* C4H8Cd3Cl6O10S2 (space group P2_1/c, no. 14): ML-r2SCAN+rVV10 m_h 9.9 m_0
* 1L-GeSe supported on ruthenium aluminide (110): ML-r2SCAN+rVV10 with HSE06 band edges (remark: this method failed a lab check) barrier height Φ_Bn 0.87 eV
* K2GeO2(NH2)2 (space group P2_1/c, no. 14): ML-r2SCAN static dielectric constant ε_0 6.40
* ordered BaTe0.5Se2.5 (space group Pmmn, no. 59), (010) slab, from the bulk band edges: ML-HSE06 E_vac − E_VBM 5.25 eV
* 1L-GaSe supported on titanium carbide (100): ML-r2SCAN+rVV10 with HSE06 band edges (remark: this method failed a lab check) barrier height Φ_Bn 1.04 eV
* Sc3B5N (space group P-62m, no. 189), (10-10) slab: ML-r2SCAN surface energy per unit area 2.71 J m⁻²
* Mg2HgTe3 (space group Fdd2), temperature: 300: ML-r2SCAN average lattice thermal conductivity κ_L at 300 K without isotope scattering (Boltzmann transport equation, r2SCAN) 1.09 W/(m·K)
* Hf3Au4Si2 (space group P-62m): ML-r2SCAN predicted VBM–CBM gap 0.00 eV
* Ag2SnOS2 (space group Cmc2_1, no. 36), (100) slab: ML-r2SCAN surface energy per unit area 0.19 J m⁻²
* 1L-MoSSe (S side down) supported on magnesium(10-10): ML-r2SCAN+rVV10 with HSE06 band edges (remark: this method failed a lab check) barrier height Φ_Bn 0.27 eV
* Ti2(CN2)N2 (space group P-3m1, no. 164): ML-r2SCAN optical dielectric constant calculated with r2SCAN 8.1
* niobium boron oxide glass (Nb0.52B0.48O2.02): ML-r2SCAN (remark: a learned potential made the glass) static dielectric constant 12.5